Machine-learning estimates, not calculations

formula  functional  remark  interface separation energy [J/m^2]
CuAl(11-2) [C2/m] on top of C(0001) [P63/mmc]  ML-predicted r²SCAN+rVV10  -  0.42
ScSi(010) [Cmcm] on top of Cu3Al(001) [Pmmn]  ML-predicted r²SCAN+rVV10  -  2.87
BaAg5(10-10) [P6/mmm] on top of ScAl3C3(0001) [P63/mmc]  ML-predicted r²SCAN+rVV10  this method failed a lab check: work of separation  1.91
P63mc ZnO(0001)A on Fm-3m ZrO2(111)  ML-predicted r²SCAN+rVV10  -  1.77